# Values estimated by a neural network for materials that may not exist (not first-principles results)

ML-r2SCAN+rVV10 with HSE06 band edges predicts that a Ca interstitial (Ca_i) in CaSn2S3 (space group P2_1/m, monoclinic) (growth conditions giving the lowest defect formation energy) (remark: further charges may be stable) has a defect formation energy at mid-gap of 3.2 eV.
an ML model of the study of a defect (r2SCAN+rVV10, against HSE06's band edges) gives O substituting for S (OS) in Ba3SiS5 (space group Pnma, orthorhombic) (remark: further charges may be stable) an E_form (mid-gap Fermi level, growth conditions favoring the defect) of 0.8 eV.
an ML model of the study of a defect (r2SCAN, against HSE06's band edges) gives interstitial Li in SrO (space group Fm-3m) (remark: further charges may be stable) an E_form (mid-gap Fermi level, growth conditions favoring the defect) of 0.2 eV.
ML-r2SCAN with HSE06 band edges predicts that Rh on the Ga site (RhGa) in RhGa3O6 (space group P-1, triclinic) (growth conditions giving the lowest defect formation energy) (remark: further charges may be stable) has a defect formation energy at mid-gap of 0.2 eV.
an ML model of the study of a defect (r2SCAN, against HSE06's band edges) gives N on O's site in Zn2Mo3O8 (space group P63mc) (remark: further charges may be stable) an E_form (mid-gap Fermi level, growth conditions favoring the defect) of 1.3 eV.
ML-r2SCAN with HSE06 band edges predicts that the O vacancy (VO) in CaMg3O4 (space group Cmmm, orthorhombic) (growth conditions giving the lowest defect formation energy) (remark: further charges may be stable) has a defect formation energy at mid-gap of 0.5 eV.
ML-r2SCAN with HSE06 band edges gives N substituting for O (NO) in BiAl3(ScO3)4 (space group R32, rhombohedral) (growth conditions giving the lowest defect formation energy) (remark: further charges may be stable) a defect formation energy at mid-gap of 2.7 eV.
an ML model of the study of a defect (r2SCAN+rVV10, against HSE06's band edges) predicts that interstitial H in SbSiAs4Te3 (space group P-3) (remark: further charges may be stable) has an E_form (mid-gap Fermi level, growth conditions favoring the defect) of 1.1 eV.
an ML model of the study of a defect (r2SCAN+rVV10, against HSE06's band edges, with one trapped carrier's self-interaction removed) gives Si on Se's site in RbErZnSe3 (space group Cmcm) (remark: further charges may be stable) an E_form (mid-gap Fermi level, growth conditions favoring the defect) of 2.8 eV.
ML-r2SCAN+rVV10 with HSE06 band edges gives an interstitial H atom (H_i) in Ca2Bi2Se5 (space group P-3m1, trigonal) (growth conditions giving the lowest defect formation energy) (remark: further charges may be stable) a defect formation energy at mid-gap of 1.4 eV.
ML-r2SCAN+rVV10 with HSE06 band edges predicts that F substituting for S (F_S) in VMo2S4 (space group C2/m, monoclinic) (growth conditions giving the lowest defect formation energy) (remark: further charges may be stable) has a defect formation energy at mid-gap of 1.4 eV.
an ML model of the study of a defect (r2SCAN, against HSE06's band edges) predicts that Fe substituting for In (FeIn) in AIS (AgInS2) (space group Pna2_1, orthorhombic) (remark: further charges may be stable) has an E_form (mid-gap Fermi level, growth conditions favoring the defect) of 0.3 eV.
ML-r2SCAN+rVV10 with HSE06 band edges gives the O vacancy (VO) in Y2OS2 (space group P4/nmm, tetragonal) (growth conditions giving the lowest defect formation energy) (remark: further charges may be stable) a defect formation energy at mid-gap of -1.0 eV.
an ML model of the study of a defect (r2SCAN, against HSE06's band edges) gives an interstitial Ca atom (Ca_i) in Ag2CdSiS4 (space group Pmn2_1, orthorhombic) (remark: further charges may be stable) an E_form (mid-gap Fermi level, growth conditions favoring the defect) of 2.8 eV.
ML-r2SCAN+rVV10 with HSE06 band edges gives Ni on Mo's site in MoTe2 (space group P63/mmc) (in the growth that favours it most) (remark: further charges may be stable) a defect formation energy at mid-gap of 2.1 eV.
an ML model of the study of a defect (r2SCAN, against HSE06's band edges) gives interstitial Hf in Bi3NbO7 (space group C2221) (remark: further charges may be stable) an E_form (mid-gap Fermi level, growth conditions favoring the defect) of 1.6 eV.
ML-r2SCAN with HSE06 band edges predicts that interstitial Mo in La2Mo3O12 (space group Pbcn) (in the growth that favours it most) (remark: further charges may be stable) has a defect formation energy at mid-gap of 2.6 eV.
an ML model of the study of a defect (r2SCAN, against HSE06's band edges) gives an interstitial H atom (H_i) in PdTiO4 (space group P-1, triclinic) (remark: further charges may be stable) an E_form (mid-gap Fermi level, growth conditions favoring the defect) of 0.1 eV.
ML-r2SCAN+rVV10 with HSE06 band edges gives an interstitial Li atom (Li_i) in zirconium diselenide (ZrSe2) (space group P-3m1, trigonal) (growth conditions giving the lowest defect formation energy) (remark: further charges may be stable) a defect formation energy at mid-gap of -0.5 eV.
ML-r2SCAN with HSE06 band edges gives interstitial N in Be7SiN6 (space group P-3m1) (in the growth that favours it most) (remark: further charges may be stable) a defect formation energy at mid-gap of 5.1 eV.
an ML model of the study of a defect (r2SCAN+rVV10, against HSE06's band edges) gives an interstitial H atom (H_i) in Al4SnSb2Se (space group I-42m, tetragonal) (remark: further charges may be stable) an E_form (mid-gap Fermi level, growth conditions favoring the defect) of 1.4 eV.
ML-r2SCAN+rVV10 with HSE06 band edges gives a Be interstitial (Be_i) in Hg3BeS4 (space group Pmn2_1, orthorhombic) (growth conditions giving the lowest defect formation energy) (remark: further charges may be stable) a defect formation energy at mid-gap of 0.9 eV.
ML-r2SCAN with HSE06 band edges gives Li on Mg's site in MgP2O6 (space group C2/c) (in the growth that favours it most) (remark: further charges may be stable) a defect formation energy at mid-gap of -0.5 eV.
ML-r2SCAN with HSE06 band edges predicts that the Se vacancy (VSe) in Ag3YSe2 (space group I4_132, cubic) (growth conditions giving the lowest defect formation energy) (remark: further charges may be stable) has a defect formation energy at mid-gap of 1.7 eV.